These notes report only estimates from a machine-learned model of what the named methods would give, not calculations or measurements. Some random noise has been added.

With exchange and correlation described by estimated DFT (r2SCAN), the dopant segregation energy (best interface site relative to the semiconductor interior, negative if the interface is preferred) for substitutional P on the Si site at the Nb0.9Ti0.1O2.45/SiGe(001) interface (remark: an idealized interface; a learned potential made the glass) is -0.7 eV.
The predicted binding energy (positive if they attract) (between neutral defects) for Br on Te's site next to interstitial Pd in ZnTe (F-43m), using estimated hybrid DFT (HSE06), is 0.8 eV.
Result for a sulfur–titanium defect pair (S_O–Ti_Mg) in B1 MgO, estimated hybrid DFT (HSE06) level, pair binding energy for neutral pair from neutral constituents (energy released on pairing): 0.0 eV.
Based on estimated hybrid DFT (HSE06), the E_bind (neutral pair from neutral constituents, isolated defects minus complex) for interstitial F neighboring Nb at a substitutional site (F_i–Nb_Ge) in diamond-cubic Ge is estimated at 2.27 eV.
Property: relaxed film-substrate work of separation; system: the interface between CuZn(110) and CoSi(110) (FeSi structure) containing a sheet density of 1.2e15 C atoms per cm² (remark: not checked against measurements); estimated DFT (r2SCAN) value: 1.3 J/m2.
Note that the estimated hybrid DFT (HSE06) binding energy of the complex (neutral pair from neutral constituents, isolated defects minus complex) for the Be–S complex (Be_Zn–S_i) in zinc-blende ZnS (F-43m) is 0.4 eV.
Turning to a defect pair of a boron interstitial and cadmium at the scandium position in C-type Sc2O3, the estimated hybrid DFT (HSE06) binding energy for neutral pair from neutral constituents (positive means attraction) amounts to about 5.3 eV.
According to estimated DFT (r2SCAN), the energy of segregation (dopant at the optimal interface site minus dopant in the semiconductor) for an interstitial H atom at an interface site in the Tm/SiGe(110) stack (remark: an idealized interface) equals -1.60 eV.
The estimated DFT (r2SCAN) result for the work of adhesion (energy per area to part the interface into relaxed surfaces, leaving the impurity where the energy is lower) of Sn(100) in contact with Ta2O5(100) (B-type pentoxide structure) across an interface containing an amount of S equivalent to 1.08 ML (remark: not checked against measurements) is 0.1 J/m2.
Result for the H-C pair (Hᵢ–Cᵢ) in h-BN, estimated hybrid DFT (HSE06) level, binding energy for neutral defects (positive = bound): about 5.0 eV.
Estimated r²SCAN+rVV10 work of separation (relaxed, with the impurity staying on whichever surface gives the lower energy) for AgMg(110) on LaScO3(100) (orthorhombic perovskite structure) with B at a dose of 8.7e14 cm^-2 between them (remark: this method failed a lab check: a work of adhesion's change between two substrates): 1.32 J/m2.
At the estimated DFT (r2SCAN) level, the interfacial segregation energy for Al at a site normally held by Si at the interface between WC and Si(111) (remark: an idealized interface) is about -1.8 eV.
In estimated hybrid DFT (HSE06), the E_bind (positive = bound) for neutral defects associated with zinc-site copper adjacent to a scandium interstitial defect in ZnTe (zinc telluride) is 2.21 eV.
For a defect pair of La-site Fe and an interstitial Al atom in hexagonal lanthana, estimated hybrid DFT (HSE06) gives the binding energy (positive if they attract) (between neutral defects) as 3.7 eV.
With estimated hybrid DFT (HSE06), the pair binding energy (positive if bound) for neutral pair from neutral constituents for a pair made of barium on the germanium site and manganese on the silicon site in zinc-blende Si0.5Ge0.5 (F-43m, ordered arrangement of the alloy atoms) is 2.2 eV.
Using estimated hybrid DFT (HSE06), we find that the pair binding energy (isolated defects minus complex) for neutral pair from neutral constituents for Sc on Si's site next to interstitial F in zinc-blende SiGe (F-43m, an ordered alloy) is 1.44 eV.
Density functional theory with estimated DFT (r2SCAN) puts the segregation energy (final minus initial energy as the dopant leaves the semiconductor interior for the best interface site) for Sn occupying one Si site in the interfacial region of NbGe2/Si(110) (remark: an idealized interface) at -0.7 eV.
The estimated hybrid DFT (HSE06) result for the binding energy (positive if they attract) (between neutral defects) of the hydrogen-chromium pair (H_N–Cr_B) in hexagonal BN is 3.7 eV.
